| Formula | Space group | Method | rms band velocity at the Fermi level [×10⁵ m/s] |
|---|---|---|---|
| Pd8Au2S | C2/m | ML-r²SCAN | 3.53 |
| La2CdIn8Pd3 | Pmm2 | ML-r2SCAN+rVV10 | 6.17 |
| TiRhPtHf | F-43m | ML-r²SCAN | 4.50 |
| TiW8 | R-3 | ML-r²SCAN | 7.48 |
| Sr2Co12As7 | C222 | ML-r²SCAN | 1.73 |
| SrLa2Rh2AuO9 | P-6m2 | ML-r2SCAN+U | 1.42 |
| Ba3Cu17AuAs6 | C2/m | ML-r²SCAN | 5.02 |
| FeRu3Pt8Au4 | P6_422 | ML-r²SCAN | 3.04 |